Every entry in this file is a machine-learned estimate of what the listed functional would return, not a calculated or measured result. Some random noise has been added.

ML-estimated r2SCAN puts the minimum segregation energy (interface minus semiconductor interior, at the most favourable site) for an interstitial Mo atom where amorphous Ti0.8Zr0.2O2 meets Ge(001) (remark: an idealized interface; a learned potential made the glass) at -1.06 eV.
Estimated defect binding energy (pair and separate parts all uncharged, positive means bound) for Al on the Ge sublattice immediately neighbouring Ta occupying one Ge site in SiGe (F-43m) (ML-estimated HSE06): 1.5 eV.
Note on Na(110) on TiO2-ended SrTiO3(001) (cubic perovskite structure) with S at an areal density of 7.4 nm^-2 trapped beneath the film (remark: this method failed a lab check: a work of adhesion's change between two substrates): work of separation after relaxation with ML-estimated r2SCAN+rVV10 is about 1.0 J/m2.
Entry for silicon containing an interstitial B atom attached to a vacancy decorated with two Sb on adjacent substitutional sites: ML-estimated HSE06 neutral-interstitial binding energy = 6.3 eV.
ML-estimated HSE06 | a single Al atom replacing Ge next to the Re_Ge substitutional defect in SiGe (F-43m) (remark: all defects neutral) | defect-defect binding energy | about 0.1 eV
The table lists the ML-estimated r2SCAN segregation energy for the Hf interstitial at the interface that Si(110) forms with Nb3Ga2 (relaxed from COD 1523839) (remark: an idealized interface) as -3.5 eV.
The neutral complex binding energy obtained with ML-estimated HSE06 for an empty O lattice site immediately neighbouring H occupying one O site in CeO2 (Fm-3m) is 1.6 eV.
Question: For one H atom in an interstitial position directly beside a substitutional Ti atom in germanium, what is the association energy (energy released on pairing, with all species neutral) in ML-estimated HSE06? Answer: 1.2 eV.
The value we adopt for the ML-estimated HSE06 pair stabilization energy (energy saved by combining two neutral defects into a neutral complex) of one O atom in place of a host Si atom as a nearest neighbour of an interstitial Au atom in SiGe, ordered as zinc blende (the real alloy is random) is 2.1 eV.
This section concerns MoSi-ended A15-type Mo3Si(001) covered first with a sheet density of 1.4e15 N atoms per cm² and then with Cu(111) (remark: not checked against measurements), whose separation energy per unit area (after relaxation, impurity kept on the side that minimizes the energy) in ML-estimated r2SCAN is 1.8 J/m2.
Note on the Zr interstitial directly beside Pd on the Ge sublattice in SiGe, ordered as zinc blende (the real alloy is random): pair binding energy (neutral charge states, negative if unbound) with ML-estimated HSE06 is 2.0 eV.
If ML-estimated HSE06 is used for one B atom adsorbed on the sheet with N on the S sublattice as its nearest neighbour in monolayer WS2, the resulting binding energy (drop in energy from two distant neutral defects to one neutral pair) is 3.13 eV.
We report the ML-estimated HSE06 total binding energy (neutral cluster relative to all its separate neutral parts, positive if bound) for a dopant-vacancy complex of composition Ge2C2V in silicon as 2.2 eV.
